Estimates for ideal, clean interfaces

formula  theory  remark  work of separation [J m⁻²]
Fm-3m Ca(100) on I41/a SrMoO4(101)  estimated r2SCAN+rVV10  this method failed a lab check: work of separation  0.89
P4/mmm NbIr(101) on P-3m1 CaZn2As2(10-11)  estimated r2SCAN+rVV10  this method failed a lab check: work of separation  1.81
rock-salt thorium monoselenide (100)/cubic LaPd3 (100)  estimated r2SCAN+rVV10  -  2.79
tetragonal copper dialuminide (211)/tetragonal tantalum phosphide (103)  estimated r2SCAN+rVV10  -  2.19
P4/mmm NbIr(110) on Pmn21 AgCu2PS4(010)  estimated r2SCAN+rVV10  this method failed a lab check: work of separation  2.5
cubic YZn (100)/cubic Laves phase PrPt2 (100)  estimated r2SCAN+rVV10  -  3.4
marcasite-type copper diselenide (001)/trigonal Sm2O2Se (01-11)  estimated r2SCAN+rVV10  this method failed a lab check: work of separation  0.58
Fm-3m ZrN(100) on Fd-3m C(110)  estimated r2SCAN+rVV10  this method failed a lab check: work of separation  3.48